Estimates, from a fitted model

Columns: ML-estimated bulk modulus B [gigapascals]; ML-estimated shear modulus G [gigapascals]
Al3Ge2Se3O9F11: 37.9, 32
GeC: 198, 160
Ba2Li2O6Te (space group C2/m): 81, 43
Li3GaB4S9: 25.2, 16
Mg0.25Mn0.75: 79, 53
In0.8Al0.2F3: 21.9, 28
CaB2: 120, 90
HBMo: 251, 160
Sm1.7Bi0.3Ir2O7: 194, 68
Cd2.99Y0.01Sb2: 44.7, 13
Sr2EuTc2RuO9: 143, 65
Ba0.92Ni4Sb8.96Sn3.04: 79, 43
EuMnTeO6: 136, 59
NdSiRh2N: 176, 80
Si4Ag12Bi3Br3O17: 67, 19
Ca1.1Mg0.987Fe0.01Mn0.002C2O5.901: 97, 46
CaO6: 24.5, 13
Na2.8Li1.2TeO5: 70, 43
GaCo3N: 216, 90
LaCd4P12: 54, 32
NaTmH4: 41.1, 30
SrCa(SiO3)2: 95, 55
EuPd2B2: 121, 49
LiSc0.99Cr0.01SiO4: 129, 71